Estimated by a model fitted to DFT

a ZrS(001) [P4/nmm]/Cu3Au(100) [Pm-3m] junction was studied in ML-predicted r²SCAN+rVV10, where its work of separation per unit area equals 1.6 J/m².
a Pt(111) [Fm-3m]/ThRh3(110) [Pm-3m] junction was studied in ML-predicted r²SCAN+rVV10, where its work of separation per unit area equals 4.1 J/m².
C2/m Pt3Si(11-1) on P-62m Pd2Si(11-21) was studied in ML-predicted r²SCAN+rVV10, where its work of separation per unit area equals 3.2 J/m².
Within ML-predicted r²SCAN+rVV10, a Ni2In3(10-10) [P-3m1]/Ra(110) [Im-3m] junction is found to have a work of separation per unit area of 1.7 J/m².
a Ta5B6(010) [Cmmm]/Ni5Ge3(100) [C2] junction was studied in ML-predicted r²SCAN+rVV10, where its work of separation per unit area equals 5.4 J/m².
Within ML-predicted r²SCAN+rVV10, I4/mcm Mo2B(001) on P42/nmc HfO2(001) (remark: this method failed a lab check: work of separation) is found to have a work of separation per unit area of 2.2 J/m².
Within ML-predicted r²SCAN+rVV10, Ia-3 Mg3P2(100) on P4/nmm BiOI(001) is found to have a work of separation per unit area of 0.3 J/m².
a HfB2(11-20) [P6/mmm]/AlTi4N3(0001) [P6_3/mmc] junction was studied in ML-predicted r²SCAN+rVV10, where its work of separation per unit area equals 4.8 J/m².